1. Cu(100)/CaGe2O5(100) interface: ML-r2SCAN+rVV10 with HSE06 band edges (remark: this method failed a lab check) φ_Bn 0.9 eV
2. Ni3Sn4(100)/SiO2(100) (P41212) interface, coincidence cell 4: ML-r2SCAN+rVV10 with HSE06 band edges (remark: this method failed a lab check) φ_Bn 3.7 eV
3. PtAl(100)/PtS(101) interface: ML-r2SCAN+rVV10 with HSE06 band edges (remark: this method failed a lab check) φ_Bn 0.8 eV
4. RuAl(100)/K2PtCl4(001) interface: ML-r2SCAN+rVV10 with HSE06 band edges (remark: this method failed a lab check) φ_Bn 0.5 eV